Estimates, from a fitted model

Assume the ML-estimated hardness of Nb₂As₀.₉₈S₀.₀₂C is 6.6 GPa.
Assume the ML-estimated hardness of EuMn4Co2 is 3.8 GPa.